Approximate values: calculated results with some random noise added.

For the bulk-to-interface segregation energy ΔE_seg (GaAs bulk reference) for C substituting for As at the AlAs/GaAs(001) heterointerface (0.78×10¹⁴ per cm²), the approximate r²SCAN value is about -0.53 eV.
In this work, the bulk-to-interface segregation energy ΔE_seg (In0.5Ga0.5P bulk reference) for Cu_i at the In0.5Al0.5P/In0.5Ga0.5P(001) heterointerface (0.78×10¹⁴ per cm²) at the approximate r²SCAN level is about -0.14 eV.
In this work, the migration barrier in all three dimensions for Mo(i) diffusion in 3C-SiC (+1 charge state, unpaired electrons: 1) at the approximate HSE level is 1.88 eV.
As for a defect pair of a N substitutional on As and a Zn substitutional on Ga in ZB GaAs, the relative energy of the most stable configuration found at 4.7 Å separation (q = -1, closest pair set to zero) with approximate r²SCAN comes out at about 0.26 eV.
For the Mg0.3125Hg0.6875S/Zn0.8125Mg0.1875S0.4375Te0.5625 heterojunction (substrate: MgS0.875Te0.125(001)), the hole barrier from Hg0.6875Mg0.3125S into Zn0.8125Mg0.1875S0.4375Te0.5625 at the approximate HSE06 + SOC level of theory is about -0.7 eV.
With approximate r2SCAN+rVV10 with HSE06 band edges, the electron injection barrier for the BaO-terminated BaTiO3 (001)/TiN (001) interface (remark: the interface didn't stay intact) is about 0.27 eV.
For a defect pair of a Mg substitutional on B and a S substitutional on N in BN (F-43m, No. 216), we find the approximate HSE binding energy of the complex (energy released on pairing) for neutral pair from neutral constituents to be 5.26 eV.
We consider the Si0.59375Ge0.28125Sn0.125/Ge heterojunction (substrate: Ge(001)), for which the approximate HSE06 + SOC electron barrier from Si0.59375Ge0.28125Sn0.125 into Ge is 0.4 eV.
Next is a defect pair of a N substitutional on O and a Si substitutional on Hf in HfO2 (Pca2_1, No. 29), where approximate PBE0 puts the E(3+/1+) - E_VBM at 2.58 eV.
In the case of a defect pair of a Nb substitutional on Zr and a Zr-site vacancy in monoclinic ZrO2 (P2_1/c, No. 14) (remark: v_Zr can rearrange into a lower defect), the binding energy of the complex (energy released on pairing) for Fermi energy at mid-gap from approximate HSE is about 0.97 eV.
Approximate r2SCAN+rVV10 with HSE06 band edges puts the electron barrier from WSe2 into LaOCl for LaOCl on WSe2 at 1.4 eV.
With exchange and correlation described by approximate r²SCAN, the activation barrier for 3D migration (upper bound) for Pt(i) diffusion in α-quartz GeO2 (+2 charge state) is 2.20 eV.
For the segregation energy E_seg from the bulk of Sn for Si in plane 3 (site 1, with 1 Ge and 3 Si as neighbours) at a contact of amorphous Ti0.50(Si,Ge)0.50 on Si0.5Ge0.5, sample 13, approximate r2SCAN (Ansatz, on VASP's structure) yields 0.07 eV.
As for Be in place of Ge at the interface of GaAs on Ge(001) (1.55×10¹⁴ per cm²), the E(impurity at interface) − E(impurity in bulk Ge) with approximate r²SCAN comes out at -0.5 eV.
For reference, the approximate r2SCAN+rVV10 work of separation (WoS) for cubic YPt3 (110) deposited on hexagonal TiSe (10-10) is about 2.8 J/m2.
With exchange and correlation described by approximate r2SCAN+rVV10 with HSE06 band edges, the hole injection barrier for cubic ZrMo2 (110) deposited on rhombohedral RbHoSe2 (10-14) (remark: this method failed a lab check: a barrier's change between two metals on one substrate; 4f levels left out) is about 1.73 eV.
